Rough figures, taken from calculations and perturbed at random

sinoite (Si2N2O), B on Si's site next to a vacancy of N
functional: approximate HSE06
remark: B_Si–v_N can rearrange into a lower defect; v_N(0) can rearrange into a lower defect; v_N can rearrange into a lower defect
binding energy in the neutral charge state: 5.17 eV

wurtzite GaN, H_i defect directly beside a single Sn atom replacing Ga
functional: approximate HSE06
fixed-charge binding energy for Sn_Ga(+1) + H_i(-1) → Sn_Ga–H_i(0): 0.93 eV

zinc-blende SiGe (space group F-43m), Sb_Si-F_i complex, an ordered alloy
functional: approximate HSE06
remark: F_i can rearrange into a lower defect
binding energy (positive if they attract) (Sb_Si(+1) + F_i(-1) → Sb_Si–F_i(0)): 0.5 eV

α-quartz SiO2, complex of C replacing an O atom and Sn on the Si site
functional: approximate HSE06
remark: C_O–Sn_Si(-2) has rearranged away from the named sites
binding energy associated with C_O(-2) + Sn_Si(0) → C_O–Sn_Si(-2): 1.24 eV

Hf0.5Zr0.5O2 in hafnia's polar orthorhombic form, with Hf and Zr in alternate (001) planes, La on Zr's site next to Mg on Hf's site
functional: approximate HSE06
complex binding energy for total charge -3: -0.24 eV

monoclinic HfO2 (space group P21/c), C on O's site next to Mg on Hf's site
functional: approximate HSE06
association energy for C_O(+2) + Mg_Hf(-2) → C_O–Mg_Hf(0): 1.77 eV

InGaZnO4 (space group P2/m), nearest-neighbor pair of a vacant Ga site and Li replacing a Zn atom, an ordered alloy
functional: approximate HSE06
remark: Li_Zn–v_Ga(0) can rearrange into a lower defect; Li_Zn–v_Ga can rearrange into a lower defect; the host may rearrange around v_Ga(0); v_Ga can rearrange into a lower defect
charge-conserving binding energy for Li_Zn(0) + v_Ga(0) → Li_Zn–v_Ga(0): 1.14 eV

β-Si3N4, C on N's site next to Ge on Si's site
functional: approximate HSE06
binding energy of the neutral pair: -0.2 eV

cubic Sc2O3, Mg on Sc's site next to a vacancy of Sc
functional: approximate HSE06
remark: Mg_Sc–v_Sc(+2) can rearrange into a lower defect; the host may rearrange around Mg_Sc–v_Sc(+2); the host may rearrange around v_Sc(+2); a lower state of v_Sc(+2) may be missing
pair binding energy (Mg_Sc(0) + v_Sc(+2) → Mg_Sc–v_Sc(+2)): 0.72 eV

periclase (MgO), interstitial H adjacent to Li substituting for Mg
functional: approximate HSE06
E_B (neutral): 6.02 eV

α-Al2O3, C replacing an O atom next to Hf at an Al site
functional: approximate HSE06
remark: C_O–Hf_Al(+4) may not be converged; the host may rearrange around C_O–Hf_Al(+4)
fixed-charge binding energy (q = +4): -0.53 eV

beta-Ga2O3, Li_Ga-V_O complex
functional: approximate HSE06
stabilization energy of the pair in Li_Ga(-2) + v_O(+2) → Li_Ga–v_O(0): 2.48 eV

rhombohedral LaAlO3 (space group R-3c), nearest-neighbour configuration of Sr substituting for La and substitutional Hf on the Al site
functional: approximate HSE06
binding energy of the 0 complex: 0.1 eV

bixbyite In2O3 (space group Ia-3), C occupying one O site adjacent to the Sn_In substitutional defect
functional: approximate HSE06
neutral complex dissociation energy: 0.3 eV

silicon, substitutional S on the Si site directly beside a single Ni interstitial
functional: approximate HSE06
stabilization energy of the pair in S_Si(+2) + Ni_i(0) → S_Si–Ni_i(+2): 0.36 eV

wurtzite AlN, Be-on-Al substitution and one S atom in place of a host N atom on neighbouring sites
functional: approximate HSE06
binding energy of the pair in charge state 0: 1.41 eV